Surrogate-model predictions

Q: What does surrogate r2SCAN+rVV10 give for rhombohedral MoS2(0001) on top of tetragonal KAlF4(001)?
A: The ideal work of separation (W_sep) is 0.12 J/m².

Task: estimate the surrogate r2SCAN+rVV10 result for C2/m NbSb2(10-1) on F-43m NiMnSb(111).
Answer: ideal work of separation (W_sep) 2.07 J/m²

Task: estimate the surrogate r2SCAN+rVV10 result for Hf(0001) on RhSi(110) (FeSi structure) (remark: this method has passed no lab check, and failed one on pairs that react).
Answer: separation work 3.94 J/m²

Task: estimate the surrogate r2SCAN+rVV10 result for rhombohedral Ti2O3(0001) on top of cubic YZn(110).
Answer: ideal work of separation (W_sep) 2.12 J/m²

Task: estimate the surrogate r2SCAN+rVV10 result for hexagonal Sc5Si3(10-10) on top of tetragonal CsAgO(110) (remark: this method failed a lab check: work of separation).
Answer: ideal work of separation (W_sep) 2.01 J/m²

Task: estimate the surrogate r2SCAN+rVV10 result for L21 Co2MnAl(111) on top of monoclinic GeS2(001) (remark: this method failed a lab check: work of separation).
Answer: ideal work of separation (W_sep) 2.46 J/m²

Q: What does surrogate r2SCAN+rVV10 give for P4/mmm MnIr(110) on R-3m Bi4Se3(0001)?
A: The ideal work of separation (W_sep) is 1.54 J/m².

Task: estimate the surrogate r2SCAN+rVV10 result for Im-3m Cr(100) on C2/m TiO(20-1).
Answer: ideal work of separation (W_sep) 3.5 J/m²

Task: estimate the surrogate r2SCAN+rVV10 result for monoclinic TaAs2(10-1) on top of cubic MgAg(100).
Answer: ideal work of separation (W_sep) 1.72 J/m²

Task: estimate the surrogate r2SCAN+rVV10 result for tetragonal TmOI(001) on top of cubic CaO(100).
Answer: ideal work of separation (W_sep) 0.3 J/m²

Task: estimate the surrogate r2SCAN+rVV10 result for cubic Li2AgSb(110) on top of tetragonal SnO2(100).
Answer: ideal work of separation (W_sep) 1.47 J/m²

Task: estimate the surrogate r2SCAN+rVV10 result for delafossite PtCoO2(01-12) on top of tetragonal InGaAs2(100) [zincblende (110)] (remark: this method failed a lab check: work of separation).
Answer: ideal work of separation (W_sep) 1.48 J/m²

Q: What does surrogate r2SCAN+rVV10 give for B2 TiRe(110) on top of hexagonal Re(0001)?
A: The ideal work of separation (W_sep) is 5.89 J/m².

Q: What does surrogate r2SCAN+rVV10 give for rhombohedral TlErS2(0001) on top of rhombohedral RbYS2(11-20)?
A: The ideal work of separation (W_sep) is 0.3 J/m².

Task: estimate the surrogate r2SCAN+rVV10 result for hexagonal NbAu2(10-10) on top of hexagonal ZnO(10-10) (remark: this method failed a lab check: work of separation).
Answer: ideal work of separation (W_sep) 2.92 J/m²

Task: estimate the surrogate r2SCAN+rVV10 result for TaN(10-10) [P-62m] on top of tetragonal V3B2(100).
Answer: ideal work of separation (W_sep) 4.6 J/m²